Surrogate-model predictions

Task: estimate the ML-r2SCAN+rVV10 result for a CrO2 (110) (P42/mnm)/NiAl (110) (Pm-3m) stack.
Answer: work of separation per unit area 2.23 J m⁻²

Q: What does ML-r2SCAN+rVV10 give for Fm-3m ThSe(100) on I4/m Ti4O5(100)?
A: The work of separation per unit area is 1.64 J m⁻².